| crystal | space group | functional | result |
|---|---|---|---|
| BaLa₃Ga₈ | C2/m | ML-r2SCAN meta-GGA | permittivity at 633 nm (ε2) 20.3 |
| La₂Cu₄BeGe₃ | P4̄m2 | ML-r2SCAN meta-GGA | reflectance (633 nm) 47.1 % |